Estimated by a model fitted to DFT

Li(110)/rock salt-structured CaO(001) was studied in ML-estimated r2SCAN+rVV10 (remark: this method failed a lab check: a work of adhesion's change between two substrates), where its ideal work of separation (W_sep) equals 0.72 J/m². Ag(001)/berlinite-structured GaPO4(01−12) was studied in ML-estimated r2SCAN+rVV10 (remark: this method failed a lab check: a work of adhesion's change between two substrates), where its ideal work of separation (W_sep) equals 0.54 J/m².